ML estimates (not simulated directly).

| Compound | Functional | Remark | Contact angle [degrees] |
|---|---|---|---|
| molybdenum(110) in contact with Pb-terminated lead titanate (100) (tetragonal perovskite structure) | ML-r²SCAN+rVV10 | this method failed a lab check | 129 |
| Ga(010) on PtCoO2(01−12) (delafossite structure) | ML-r²SCAN+rVV10 | this method failed a lab check | 44 |
| Ba(110) on LiGaO2(100) (β-NaFeO2 structure) | ML-r²SCAN+rVV10 | this method failed a lab check | 1 |
| titanium nitride (001) in contact with Hf-terminated strontium hafnate (010) (orthorhombic perovskite structure) | ML-r²SCAN+rVV10 | this method failed a lab check | 89 |
| aluminum(111) in contact with yttrium orthosilicate (1̄11) (X2 oxyorthosilicate structure) | ML-r²SCAN+rVV10 | this method failed a lab check | 90 |
| CoAl(110) on MgGa2O4(001) (spinel structure) | ML-r²SCAN+rVV10 | this method failed a lab check | 131 |
| tungsten(110) in contact with ruthenium dioxide (100) (rutile structure) | ML-r²SCAN+rVV10 | this method failed a lab check | 82 |
| Cu(001) on La2O3(0001) (A-type sesquioxide structure) | ML-r²SCAN+rVV10 | this method failed a lab check | 120 |
| scandium trialuminide (111) in contact with barium fluoride (110) (fluorite structure) | ML-r²SCAN+rVV10 | this method failed a lab check | 131 |
| iron(110) in contact with yttrium orthovanadate (110) (zircon structure) | ML-r²SCAN+rVV10 | this method failed a lab check | 119 |
| Sc(0001) on ReB2(11−20) (rhenium diboride structure) | ML-r²SCAN+rVV10 | this method failed a lab check | 0 |
| iridium(111) in contact with molybdenum monoboride (110) (α-MoB structure) | ML-r²SCAN+rVV10 | this method failed a lab check | 55 |
| gallium(010) in contact with strontium fluoride (111) (fluorite structure) | ML-r²SCAN+rVV10 | this method failed a lab check | 138 |
| Na(110) on GeO2(101) (rutile structure) | ML-r²SCAN+rVV10 | this method failed a lab check | 0 |
| zinc(0001) in contact with Sr-terminated strontium zirconate (010) (orthorhombic perovskite structure) | ML-r²SCAN+rVV10 | this method failed a lab check | 66 |
| antimony(0001) in contact with lanthanum scandate (010) (orthorhombic perovskite structure) | ML-r²SCAN+rVV10 | this method failed a lab check | 4 |
| Pt3Sn(111) on BaO(001) (rock salt structure) | ML-r²SCAN+rVV10 | this method failed a lab check | 110 |
| nickel(001) in contact with zirconium carbide (110) (rock salt structure) | ML-r²SCAN+rVV10 | this method failed a lab check | 58 |
| copper(001) in contact with aluminum fluoride (112̄0) (rhombohedral trifluoride structure) | ML-r²SCAN+rVV10 | this method failed a lab check | 149 |
| osmium(0001) in contact with vanadium disilicide (0001) (C40 structure) | ML-r²SCAN+rVV10 | this method failed a lab check | 67 |
| osmium(0001) in contact with Sr-terminated strontium hafnate (010) (orthorhombic perovskite structure) | ML-r²SCAN+rVV10 | this method failed a lab check | 138 |
| Pb(111) on TaN-ended Ta2N(10−11) (ε-Fe2N structure) | ML-r²SCAN+rVV10 | this method failed a lab check | 0 |
| copper(111) in contact with ruthenium monosilicide (110) (caesium chloride structure) | ML-r²SCAN+rVV10 | this method failed a lab check | 38 |
| iron(110) in contact with lanthanum oxyorthosilicate (1̄01) (X1 oxyorthosilicate structure) | ML-r²SCAN+rVV10 | this method failed a lab check | 123 |
| NiAl(110) on PdCoO2(01−12) (delafossite structure) | ML-r²SCAN+rVV10 | this method failed a lab check | 79 |
| Ta(110) on KTaO3(110) (cubic perovskite structure) | ML-r²SCAN+rVV10 | this method failed a lab check | 108 |
| tungsten(110) in contact with zirconium monosilicide (111) (FeB structure) | ML-r²SCAN+rVV10 | this method failed a lab check | 85 |
| barium(110) in contact with diplatinum silicide (100) (ThH2 structure) | ML-r²SCAN+rVV10 | this method failed a lab check | 0 |
| Cu(111) on KBr(001) (rock salt structure) | ML-r²SCAN+rVV10 | this method failed a lab check | 140 |
| lead(001) in contact with Ta-terminated tantalum nitride (0001) (ε-TaN structure) | ML-r²SCAN+rVV10 | this method failed a lab check | 0 |
| osmium(0001) in contact with tin monoxide (001) (litharge structure) | ML-r²SCAN+rVV10 | this method failed a lab check | 120 |
| tin(100) in contact with calcium tungstate (001) (scheelite structure) | ML-r²SCAN+rVV10 | this method failed a lab check | 116 |